According to ML-r2SCAN and r2SCAN+rVV10, La$_2$Si$_3$As$_2$S$_4$O$_2$ (P1, No. 1) has a static dielectric constant of 12.8. At the ML-DFT-r2SCAN level, Al$_2$Si$_2$Se$_7$ (C2, No. 5) shows a static dielectric constant of 8.3. At the ML-r2SCAN0 level, ZnMg$_3$O$_4$ (P-43m, No. 215) shows a static dielectric constant of 5.99. According to ML-DFT-r2SCAN, Sr$_3$InB$_3$O$_9$ (R-3, No. 148) has a static dielectric constant of 10.4. According to ML-r2SCAN and HSE06, Cr$_4$ZnBaO$_8$ (Cmce, No. 64) has a static dielectric constant of 12.3. At the ML-HSEsol level, ZrCe$_2$Se$_5$ (Pnma, No. 62) shows a static dielectric constant of 22.1. At the ML-r2SCAN and HSE06 level, MgBaSiS$_4$ (P2$_1$/m, No. 11) shows a static dielectric constant of 11.8. According to ML-DFT-r2SCAN, GaY3P4 (P-43m) has a static dielectric constant of 16.4.